ML estimates for materials that may not exist (not calculations)

ML-r2SCAN+rVV10 run on amorphous Ga0.93Mg0.07O1.465 (remark: a learned potential made the glass) finished: formation energy = -2.06 eV per atom
ML-r2SCAN+rVV10 run on amorphous Si78C22 at 2.161 g/cm³ (remark: a learned potential made the glass) finished: formation energy = 0.36 eV per atom